Learned estimates of DFT results for real and hypothetical materials (not calculations)

crystal; space group; case; method; surface energy [J/m2]
Sc₁₅VReCo₈Sn₇; R3m, rhombohedral; (011̄8) slab; ML-PBEsol; 1.57
PtV2O6; C2/c; (11-1) surface; ML-r²SCAN+U; 0.59
Rb₄GeS₄; P4₂/nmc, tetragonal; (001) slab; ML-r2SCAN; 0.21
CaBi₂HfO₆; C2/c, monoclinic; (201̄) slab; ML-r2SCAN; 0.68